At the ML-DFT (r2SCAN) level, a film of Zr3Mo on ZrO2 (remark: a learned potential made the glass; this method failed a lab check) shows an effective work function of 3.7 eV.

At the ML-DFT (r2SCAN) level, a film of Ni3Sc on ZrO2, with 4.5 O/nm² at the interface (remark: a learned potential made the glass; this method failed a lab check) shows an effective work function of 4.0 eV.